# Neural-network predictions for real and hypothetical materials (not calculations)

## rhombohedral Ta2Ag2Al2C (No. 166)
ML-r2SCAN results
bulk elastic modulus: 144 GPa

## orthorhombic Sr5Ag4Bi (No. 40)
ML-r2SCAN results
bulk elastic modulus: 30 GPa

## monoclinic K2Pt2In (No. 15)
ML-r2SCAN+rVV10 results
bulk elastic modulus: 50 GPa

## tetragonal AuBe2InSe4 (No. 82)
ML-r2SCAN+rVV10 results
bulk elastic modulus: 71 GPa

## SrMnWO6 (P2/c)
ML-r2SCAN results
bulk elastic modulus: 111 GPa

## triclinic La2Pt3GaSn4 (No. 1)
ML-r2SCAN results
bulk elastic modulus: 102 GPa

## orthorhombic CsTiVF6 (No. 74)
ML-r2SCAN results
bulk elastic modulus: 52 GPa

## CaSmPt2 (Amm2)
ML-r2SCAN results
bulk elastic modulus: 86 GPa

## Sr4SnTe2Se (P2/m)
ML-r2SCAN+rVV10 results
bulk elastic modulus: 37 GPa

## orthorhombic ZrMnCo2CuPd12 (No. 38)
ML-r2SCAN results
bulk elastic modulus: 174 GPa

## tetragonal Y5Bi4Sb (No. 87)
ML-r2SCAN+rVV10 results
bulk elastic modulus: 61 GPa

## tetragonal BaIn3Al (No. 107)
ML-r2SCAN results
bulk elastic modulus: 45 GPa

## tetragonal BaRh2GeP (No. 107)
ML-r2SCAN+rVV10 results
bulk elastic modulus: 81 GPa

## orthorhombic Be4NiO5 (No. 31)
ML-r2SCAN+U+rVV10 results
bulk elastic modulus: 214 GPa

## orthorhombic Cs10HgAu2I14Cl (No. 65)
ML-r2SCAN+rVV10 results
bulk elastic modulus: 13 GPa

## Ba2Pd3P3 (Immm)
ML-r2SCAN results
bulk elastic modulus: 85 GPa